monolayer PdSe2 on HfN(100)
functional: ML-r2SCAN+rVV10 with HSE06 band edges
remark: this method failed a lab check
Schottky barrier Φn: 1.0 eV

monolayer MoSSe (Se side down) on Ta2Se
functional: ML-r2SCAN+rVV10 with HSE06 band edges
remark: this method failed a lab check
Schottky barrier Φn: 0.4 eV

GaSe monolayer on a Cr(100) electrode
functional: ML-r2SCAN+rVV10 with HSE06 band edges
remark: this method failed a lab check
Schottky barrier Φn: 1.6 eV

Bi2Te3 monolayer on a Co(0001) electrode
functional: ML-r2SCAN+rVV10 with HSE06 band edges
remark: this method failed a lab check
Schottky barrier Φn: -0.8 eV

monolayer phosphorene on TaN(110)
functional: ML-r2SCAN+rVV10 with HSE06 band edges
remark: this method failed a lab check
Schottky barrier Φn: 0.6 eV

monolayer GeSe on Sb(0001)
functional: ML-r2SCAN+rVV10 with HSE06 band edges
remark: this method failed a lab check
Schottky barrier Φn: 1.0 eV

monolayer MoS2 on W(111)
functional: ML-r2SCAN+rVV10 with HSE06 band edges
remark: this method failed a lab check
Schottky barrier Φn: 0.7 eV

PtTe2 monolayer on a Pb(111) electrode
functional: ML-r2SCAN+rVV10 with HSE06 band edges
remark: this method failed a lab check
Schottky barrier Φn: 0.6 eV

SnSe monolayer on a NiAl(110) electrode
functional: ML-r2SCAN+rVV10 with HSE06 band edges
remark: this method failed a lab check
Schottky barrier Φn: 0.8 eV

SnS monolayer on a TiC(100) electrode
functional: ML-r2SCAN+rVV10 with HSE06 band edges
remark: this method failed a lab check
Schottky barrier Φn: 1.4 eV

PtS2 monolayer on a TaN(110) electrode
functional: ML-r2SCAN+rVV10 with HSE06 band edges
remark: this method failed a lab check
Schottky barrier Φn: 1.6 eV

ZrS2 monolayer on a TiTe2 electrode
functional: ML-r2SCAN+rVV10 with HSE06 band edges
remark: this method failed a lab check
Schottky barrier Φn: 0.3 eV

SnSe2 monolayer on a Pd(110) electrode
functional: ML-r2SCAN+rVV10 with HSE06 band edges
remark: this method failed a lab check
Schottky barrier Φn: 0.2 eV

SnS2 monolayer on a Bi(0001) electrode
functional: ML-r2SCAN+rVV10 with HSE06 band edges
remark: this method failed a lab check
Schottky barrier Φn: 0.2 eV

WSi2N4 monolayer on a PdTe2 electrode
functional: ML-r2SCAN+rVV10 with HSE06 band edges
remark: this method failed a lab check
Schottky barrier Φn: 1.7 eV

arsenene monolayer on a Pt(110) electrode
functional: ML-r2SCAN+rVV10 with HSE06 band edges
remark: this method failed a lab check
Schottky barrier Φn: 0.9 eV